Q: What does ML-HSE06 with spin–orbit coupling give for the Al0.5In0.5As/In0.1875Ga0.8125As0.5Sb0.5 heterojunction on Al0.1875Ga0.8125Sb(001) (remark: this method failed a lab check)?
A: The electron barrier from the first layer into the second is -0.20 eV.

Q: What does ML-HSE06 with spin–orbit coupling give for the Al0.6875In0.3125Sb/Al0.6875In0.3125Sb heterojunction on CdTe(001) (remark: this method failed a lab check)?
A: The hole barrier from the first layer into the second is 0.00 eV.

Task: estimate the ML-r2SCAN with hybrid band edges result for a-Ta0.9Zr0.1O1.49N0.64/4H-SiC (remark: a learned potential made the glass; this method failed a lab check).
Answer: electron barrier -0.31 eV

Q: What does ML-r2SCAN+rVV10 give for a (21-34) slab of O6RhSc3 (R-3, no. 148)?
A: The ionization energy is 4.37 eV.